However they are worded, all statements below give machine-learned estimates of the named method's results, not calculations or measurements. Some random noise has been added.

ML-predicted HSE puts the binding energy (positive if they attract) (between neutral defects) for Si on O's site next to interstitial Cl in wurtzite ZnO (P63mc) at 3.5 eV.
In this work, the segregation energy per atom (most stable interface position minus a position inside the semiconductor) for an extra vanadium atom between lattice sites at the junction of EuSi2 (ThSi2 type) and SiGe(100) (remark: an idealized interface) at the ML-predicted r²SCAN level is -3.0 eV.
ML-predicted HSE | a complex of Sb on the Si site and an interstitial Au atom (Sb_Si–Au_i) in β-silicon nitride | association energy for neutral pair from neutral constituents (energy released on pairing) | 2.75 eV
For substitutional Mg at the buried interface of Ta-covered Si(100) (remark: an idealized interface), the ML-predicted r²SCAN best-site segregation energy (interface minus semiconductor interior) is about -3.06 eV.
The binding energy (positive if they attract) (between neutral defects) obtained with ML-predicted HSE for the W_Ge–S_Ge complex in α-Ge is 2.10 eV.
Within the ML-predicted HSE approximation, the pairing energy (isolated defects minus complex) for neutral defects for a hydrogen–cobalt defect pair (H_Si–Co_i) in zinc-blende SiGe (alloy with ordered site occupancy) takes the value 2.7 eV.
Here the E$_b$ (positive = bound) for neutral defects for a complex of C incorporated on the O sublattice and interstitial Fe in cubic yttrium(III) oxide is given by ML-predicted HSE as 5.65 eV.
ML-predicted r²SCAN segregation energy for a single Li interstitial at the boundary between SiGe(110) and a film of ErAu (remark: an idealized interface): -0.8 eV.
Using ML-predicted r²SCAN, we find that the dopant segregation energy (positive if the dopant prefers the semiconductor interior to every interface site) for interstitial Au at the interface of Ge(100) with an overlayer of Bi (arsenic type) (remark: an idealized interface) is about -2.2 eV.
Entry for Nb on Zn's site next to P on O's site in wurtzite ZnO (P63mc): ML-predicted HSE binding energy of the complex (isolated defects minus complex) for neutral pair from neutral constituents = about 2.51 eV.
Note on the Cu(111)/B-terminated Mo2B(001) interface after the addition of F at 13.9 atoms per nm² (remark: this method has passed no lab check, and failed one on pairs that react): relaxed separation work with ML-predicted r²SCAN+rVV10 is 0.5 J/m^2.
The ML-predicted r²SCAN prediction for the relaxed interfacial work of separation of Au(111) in contact with Ta2Si(112) across an interface containing a sheet density of 1.0e15 S atoms per cm² (remark: not checked against measurements) is 0.25 J/m^2.
ML-predicted HSE puts the binding energy of the complex (neutral pair from neutral constituents, positive means attraction) for Cl on Te's site next to interstitial Zn in ZnTe (F-43m) at 1.07 eV.
